{"compound": "NaTaO₃(120) covered by AgMg(110)", "method": "ML-r2SCAN+rVV10 with HSE06 band edges", "electron injection barrier [eV]": -0.1}
{"compound": "(1 0 1)-oriented BaSrZnWO₆ surface", "space_group": "No. 82", "method": "ML-r2SCAN", "ionisation energy [eV]": 5.1}